Estimated by a model fitted to DFT

| Formula | Symmetry | System | Functional | Remark | Result |
|---|---|---|---|---|---|
| 4H-SiC | P6_3mc | nitrogen–aluminum defect pair (N_i–Al_Si) | estimated HSE06 | - | association energy (neutral pair from neutral constituents, positive if bound) 1.83 eV |
| zinc-blende GaSb | - | hydrogen–oxygen defect pair (H_i–O_Sb) | ML-predicted HSE06 | shallow levels aren't counted | E(0/2+) - E_VBM 0.06 eV |
| ceria (CeO2) | Fm-3m | vacancy–beryllium defect pair (Va_O–Be_Ce) | estimated HSE06 | - | association energy (Be_Ce[2-] + Va_O[2+] → (Be_Ce–Va_O)[0], positive if bound) 1.4 eV |
| monoclinic HfZrO4 | Pc | vacancy–barium defect pair (Va_Hf–Ba_Zr), ordered alloy structure | surrogate HSE06 | shallow levels aren't counted | E(4-/2-) - E_VBM 2.14 eV |
| β-Si3N4 | P63/m | B on Si's site next to Te on N's site | ML-HSE06 | shallow levels aren't counted | E(2-/0) - E_VBM 5.33 eV |
| monoclinic Ga2O3 | - | selenium–sulfur defect pair (Se_O–S_O) | ML-predicted HSE06 | shallow levels aren't counted | E(2+/4+) - E_VBM 0.96 eV |
| Al2O3 | C2/m | Fe migration by the vacancy mechanism, θ-phase, on Al's site, paired with a vacancy of Al, charge -4 | ML-HSE06 | - | migration barrier 2.43 eV |
| cubic AlAs | - | titanium–niobium defect pair (Ti_Al–Nb_Al) | ML-HSE06 | - | association energy (Nb_Al[1+] + Ti_Al[1+] → (Nb_Al–Ti_Al)[2+], positive if bound) -0.14 eV |
| polar orthorhombic HfO2 | Pca2_1 | vacancy-assisted diffusion of substitutional selenium on oxygen sites, q=0 | ML-r2SCAN | - | migration barrier 2.99 eV |
| cubic Sc2O3 | Ia-3 | lithium–beryllium defect pair (Li_Sc–Be_Sc) | ML-HSE06 | - | association energy (Fermi energy at the conduction band edge, positive if bound) -0.24 eV |
| zinc-blende GaAs | - | lithium–silicon defect pair (Li_i–Si_Ga) | ML-predicted HSE06 | - | association energy (neutral pair from neutral constituents, positive if bound) -0.13 eV |
| diamond-cubic Si | Fd-3m | vacancy-assisted diffusion of substitutional tantalum on silicon sites, q=0 | ML-estimated r2SCAN | - | migration barrier 2.11 eV |